Estimates only: a machine-learned model predicted what each named method would give, and no value below is a calculation or measurement. Some random noise has been added.

The ML-r²SCAN value of the segregation energy (best interface site versus semiconductor bulk, negative values favour pile-up) for an interstitial Li atom where LaRh2 meets SiGe(100) (remark: an idealized interface) is -0.52 eV.
For a system consisting of the Al3Sc(111)/anti-CdI2-type tantalum hemicarbide (0001) boundary decorated with 1.0e15 atoms/cm² of S (remark: not checked against measurements), the ML-r²SCAN relaxed film-substrate work of separation is about 1.0 J/m^2.
The ML-r2SCAN+rVV10 value of the relaxed separation work (lower of the values for leaving the impurity on the film or on the substrate) for the tungsten(110)-on-B-terminated CuAl2-type dimolybdenum boride (001) interface carrying 8.2e14 atoms/cm² of H (remark: this method has passed no lab check, and failed one on pairs that react) is 4.3 J/m^2.
Within the ML-HSE06 approximation, the complex binding energy (neutral defects, positive = bound) for the Nb-Ti pair (Nb_{Si}–Ti_{Si}) in diamond cubic Si (No. 227) takes the value 2.4 eV.
If you need the dopant segregation energy for Ga at a site normally held by Si placed at the tantalum diboride (AlB2 type)-on-silicon(110) interface (remark: an idealized interface), ML-r²SCAN gives -0.9 eV.
The value we adopt for the ML-HSE06 neutral-interstitial binding energy of a single Li interstitial trapped by a vacancy whose nearest neighbours include four S in Si is 1.1 eV.
